Estimates, from a fitted model

Columns: ML-estimated band gap energy [electronvolts]; ML-estimated H_V [HV]; ML-estimated Debye temperature [K]; ML-estimated volume per atom [Å³ per atom]; ML-estimated rigidity [GPa]
Cr₂SnO₃F₂ = 2.14, 763, 401, 12.3, 51
K₂PdS₁₀ = 1.81, 120, 211, 25, 9.1
La₂VMg₀.₇₅Co₀.₂₅O₆ = 1.07, 952, 449, 11.9, 71
CdSe0.9S0.1 (P63mc) = 1.76, 96, 185, 28, 15.9
zirconium nitride fluoride (R3̄m) = 3.13, 1183, 516, 12.4, 81
CsInSn₁.₉₉Ge₀.₀₁S₆ = 2.50, 160, 194, 28, 13.7
Li2AlInSe4 = 3.13, 193, 251, 24, 16.7
Zn0.47Mn0.53Ga2Se4 = 2.45, 289, 239, 24, 22.7